## Mn3Tl2Te6 (C2/m), neutral Mn vacancy (V(Mn)), under manganese-rich conditions
ML-DFT (r2SCAN) results
defect formation enthalpy ΔH_f: 1.75 eV

## V2ZrCaO8 (I-4m2), neutral O vacancy (Vac(O)), under oxygen-rich conditions
ML-DFT (r2SCAN) results
defect formation enthalpy ΔH_f: 5.03 eV

## Ti2Ga2Al (P4/m), neutral Ga vacancy, Ga-rich
ML-DFT (r2SCAN) results
defect formation enthalpy ΔH_f: 2.05 eV

## γ-Ni31Si12, neutral Ni vacancy (V(Ni)), under nickel-rich conditions
ML-DFT (r2SCAN) results
defect formation enthalpy ΔH_f: 0.49 eV

## zircon-type tantalum borate, neutral O vacancy (V(O)), under oxygen-rich conditions
ML-DFT (r2SCAN) results
defect formation enthalpy ΔH_f: 6.28 eV

## Sr3Se2S (Cc), neutral Sr vacancy (V(Sr)), under strontium-rich conditions
ML-r²SCAN+rVV10 results
defect formation enthalpy ΔH_f: 6.73 eV

## BaGeO2 (Pnma), neutral Ge vacancy (V(Ge)), under germanium-rich conditions
ML-DFT (r2SCAN) results
defect formation enthalpy ΔH_f: 2.49 eV

## NaLaBaS3 (C2/m), neutral Ba vacancy (V(Ba)), under barium-rich conditions
ML-DFT (r2SCAN) results
defect formation enthalpy ΔH_f: 7.64 eV

## Mn2VGa (Fm-3m), neutral Ga vacancy, Ga-rich
ML-DFT (r2SCAN) results
defect formation enthalpy ΔH_f: 2.57 eV

## BiIn2V2 (R-3m), neutral In vacancy (Vac(In)), under indium-rich conditions
ML-DFT (r2SCAN) results
defect formation enthalpy ΔH_f: 1.24 eV

## GaAg5Pd6 (Immm), neutral Ga vacancy (V(Ga)), under gallium-rich conditions
ML-DFT (r2SCAN) results
defect formation enthalpy ΔH_f: 2.97 eV

## Rh2La4O9 (Pbca), neutral O vacancy (V(O)), under oxygen-rich conditions
ML-hybrid DFT (HSE06) results
defect formation enthalpy ΔH_f: 3.31 eV

## V3Sr3PO13 (P-1), neutral O vacancy (Vac(O)), under oxygen-rich conditions
ML-DFT (r2SCAN) results
defect formation enthalpy ΔH_f: 3.45 eV

## AlTm3P4 (Fm-3m), neutral P vacancy (V(P)), under phosphorus-rich conditions
ML-DFT (r2SCAN) results
defect formation enthalpy ΔH_f: 2.54 eV

## V5Ca2O9 (C2), neutral Ca vacancy (Vac(Ca)), under calcium-rich conditions
ML-DFT (r2SCAN) results
defect formation enthalpy ΔH_f: 4.28 eV

## NaLa6Se4S (C2/m), neutral Na vacancy (V(Na)), under sodium-rich conditions
ML-r²SCAN+rVV10 results
defect formation enthalpy ΔH_f: 0.73 eV

## Ni2TeO5 (C2/m), neutral O vacancy (V(O)), under oxygen-rich conditions
ML-DFT (r2SCAN) results
defect formation enthalpy ΔH_f: 1.79 eV

## Ti4PtN3 (P63/mmc), neutral N vacancy (V(N)), under nitrogen-rich conditions
ML-DFT (r2SCAN) results
defect formation enthalpy ΔH_f: 3.04 eV

## Be4In2Mo (Immm), neutral Be vacancy (V(Be)), under beryllium-rich conditions
ML-DFT (r2SCAN) results
defect formation enthalpy ΔH_f: 0.42 eV

## AuBaGe (P213), neutral Au vacancy (V(Au)), under gold-rich conditions
ML-r²SCAN+rVV10 results
defect formation enthalpy ΔH_f: 1.54 eV

## PdLa2Si3 (Pmm2), neutral La vacancy (V(La)), under lanthanum-rich conditions
ML-DFT (r2SCAN) results
defect formation enthalpy ΔH_f: 4.33 eV

## Rh2HfSc (Fm-3m), neutral Hf vacancy (V(Hf)), under hafnium-rich conditions
ML-DFT (r2SCAN) results
defect formation enthalpy ΔH_f: 2.14 eV

## Al2GeS4 (C2/m), neutral Al vacancy (V(Al)), under aluminum-rich conditions
ML-r²SCAN+rVV10 results
defect formation enthalpy ΔH_f: 3.62 eV

## F2HfIn9 (P4/mmm), neutral F vacancy (V(F)), under fluorine-rich conditions
ML-DFT (r2SCAN) results
defect formation enthalpy ΔH_f: 3.53 eV